Machine-learning estimates, not calculations

Formula; Symmetry; System; Method; Binding energy (positive if they attract) (between neutral defects) [eV]
monoclinic HfO2; #14; boron-for-hafnium substitution next to a calcium-for-hafnium substitution; estimated hybrid DFT (HSE06); 1.54